| crystal | space group | functional | threshold energy for direct absorption of 1 per micrometer [eV] |
|---|---|---|---|
| NaKF3 | P21/c | ML-r2SCAN shifted to the HSE06 gap | 4.3 |
| O<sub>8</sub>P<sub>2</sub>SiSr | No. 12 | ML-r2SCAN shifted to the HSE06 gap | 8.4 |
| Be<sub>2</sub>O<sub>10</sub>P<sub>3</sub>Rb | No. 15 | ML-r2SCAN shifted to the HSE06 gap | 8.7 |
| CaLi<sub>2</sub>O<sub>4</sub>Si | No. 121 | ML-r2SCAN+rVV10 shifted to the HSE06 gap | 7.6 |
| AlCu<sub>2</sub>LaO<sub>2</sub>Se<sub>2</sub> | No. 99 | ML-r2SCAN shifted to the HSE06 gap | 2.1 |
| FeMnO<sub>6</sub>Sr<sub>3</sub> | No. 167 | ML-r2SCAN+U shifted to the HSE06 gap | 3.0 |
| Ag<sub>2</sub>K<sub>2</sub>Te<sub>4</sub>Ti | No. 21 | ML-r2SCAN+rVV10 shifted to the HSE06 gap | 1.9 |
| CdGa12O19 | P63/mmc | ML-r2SCAN shifted to the HSE06 gap | 4.1 |